Values estimated by a neural network for possibly hypothetical materials:

Task: estimate the ML-r2SCAN on a learned potential's paths result for Sb(i) diffusion in Pt4Sb (Imma, no. 74) (path: the easiest).
Answer: migration barrier 0.86 eV

Q: What does ML-r2SCAN+U give for MnH10As4O16 (P-1)?
A: The shear modulus is 18.4 GPa.